Hf$_{5}$Si$_{3}$/Cd$_{2}$SeTe(110) was studied in ML-r2SCAN with HSE06 band edges (remark: this method failed a lab check), where its hole injection barrier equals 1.31 eV.
TiN on Ga2AsSb(001) was studied in ML-r2SCAN with HSE06 band edges (remark: this method failed a lab check), where its hole injection barrier equals 0.24 eV.
Within ML-r2SCAN with HSE06 band edges, ZrIr2 on AlGaN2(0001) (remark: this method failed a lab check) is found to have a hole injection barrier of 2.43 eV.
Within ML-r2SCAN with HSE06 band edges, Ni$_{2}$Ga$_{3}$/AlGaAs$_{2}$(110) (remark: this method failed a lab check) is found to have a hole injection barrier of 0.81 eV.
Within ML-r2SCAN with HSE06 band edges, CaGe$_{2}$/O-terminated diamond(100) (remark: this method failed a lab check) is found to have a hole injection barrier of 1.71 eV.
ZrGe/O-terminated diamond(110) was studied in ML-r2SCAN with HSE06 band edges (remark: this method failed a lab check), where its hole injection barrier equals 2.05 eV.
Within ML-r2SCAN with HSE06 band edges, TaAl$_{3}$/O-terminated diamond(111) (remark: this method failed a lab check) is found to have a hole injection barrier of 1.95 eV.
Within ML-r2SCAN with HSE06 band edges, NbNi$_{3}$/InGaP$_{2}$(001) (remark: this method failed a lab check) is found to have a hole injection barrier of 0.91 eV.
Within ML-r2SCAN with HSE06 band edges, Pt$_{2}$Ge/SiGe(110) (remark: this method failed a lab check) is found to have a hole injection barrier of 0.22 eV.
Within ML-r2SCAN with HSE06 band edges, Sc$_{3}$Si$_{5}$/SiGe(100) (remark: this method failed a lab check) is found to have a hole injection barrier of 0.70 eV.
Within ML-r2SCAN with HSE06 band edges, Ni$_{3}$B/Ga$_{2}$AsSb(001) (remark: this method failed a lab check) is found to have a hole injection barrier of 0.22 eV.
Within ML-r2SCAN with HSE06 band edges, Zr$_{3}$In/3C-SiC(110) (remark: this method failed a lab check) is found to have a hole injection barrier of 1.80 eV.
Nb$_{4}$N$_{5}$/In$_{2}$AsP(110) was studied in ML-r2SCAN with HSE06 band edges (remark: this method failed a lab check), where its hole injection barrier equals 0.83 eV.
Within ML-r2SCAN with HSE06 band edges, PtSn/β-Ga$_{2}$O$_{3}$(-201) (remark: this method failed a lab check) is found to have a hole injection barrier of 3.45 eV.
CuS2 on 4H-SiC(0001) was studied in ML-r2SCAN with HSE06 band edges (remark: this method failed a lab check), where its hole injection barrier equals 2.40 eV.
TaNi$_{2}$Ga/AlGaN$_{2}$(0001) was studied in ML-r2SCAN with HSE06 band edges (remark: this method failed a lab check), where its hole injection barrier equals 2.81 eV.
Within ML-r2SCAN with HSE06 band edges, YAg/BeTe(001) (remark: this method failed a lab check) is found to have a hole injection barrier of 1.23 eV.
Within ML-r2SCAN with HSE06 band edges, Zr$_{3}$Au/diamond(111) (remark: this method failed a lab check) is found to have a hole injection barrier of 1.32 eV.
Pt$_{3}$In/ZnTe(110) was studied in ML-r2SCAN with HSE06 band edges (remark: this method failed a lab check), where its hole injection barrier equals 0.77 eV.
Within ML-r2SCAN with HSE06 band edges, PtIn$_{2}$/GaSb(100) (remark: this method failed a lab check) is found to have a hole injection barrier of 0.13 eV.
Within ML-r2SCAN with HSE06 band edges, CoSi/AlGaN$_{2}$(0001) (remark: this method failed a lab check) is found to have a hole injection barrier of 2.56 eV.
MoNi$_{4}$/BP(110) was studied in ML-r2SCAN with HSE06 band edges (remark: this method failed a lab check), where its hole injection barrier equals 0.62 eV.
WC/AlGaN$_{2}$(0001) was studied in ML-r2SCAN with HSE06 band edges (remark: this method failed a lab check), where its hole injection barrier equals 2.45 eV.
Within ML-r2SCAN with HSE06 band edges, YNi$_{3}$/SiGe(100) (remark: this method failed a lab check) is found to have a hole injection barrier of 0.57 eV.